Estimated by a model fitted to DFT

Q: What does ML-estimated HSE06 give for Sn on Al's site next to interstitial Co in alpha-Al2O3 (space group R-3c)?
A: The binding energy for neutral defects (energy cost of separating the pair) is 2.21 eV.

Q: What does ML-estimated r2SCAN give for vacancy-mediated Ba diffusion on the Si sublattice in SiC (carborundum) (space group P6₃mc) (4H, q = -2)?
A: The migration barrier is 3.83 eV.

Task: estimate the estimated HSE06 result for a La substitutional on Hf adjacent to the N interstitial in m-hafnium(IV) oxide.
Answer: binding energy for E_F at the CBM (energy cost of separating the pair) -0.17 eV

Q: What does ML-predicted HSE06 give for Li on Ga's site next to interstitial Fe in wurtzite GaN (space group P63mc)?
A: The binding energy for (Li_{Ga}–Feᵢ)²⁺ from Li_{Ga}⁰ + Feᵢ²⁺ (energy cost of separating the pair) is 3.14 eV.